## triclinic F7 O1 S1 Sb1(-111) surface (P-1), from the bulk band edges
ML-HSE06 results
ionization potential: 10.5 eV